AlGa₁₁O₁₈ (space group P3) by ML-r²SCAN → infrared intensity sum 21760 km/mol
BiBaNa (space group P6̄2m) by ML-r2SCAN+rVV10 → dE_g/dP 83 meV/GPa